Approximate values from a learned model for known or invented materials (not first-principles results).

ML-HSE06 + SOC run on CdTe/Zn0.3125Mg0.6875Te on GaSb(001) (remark: this method failed a lab check) finished: CBO (Zn0.3125Mg0.6875Te relative to CdTe) = 0.80 eV
ML-HSE06 + SOC run on AlGaAs (18.75% Al)/AlAsP (18.75% P) grown on GaAs(001) (remark: this method failed a lab check) finished: CBO (AlAs0.8125P0.1875 relative to Al0.1875Ga0.8125As) = -0.13 eV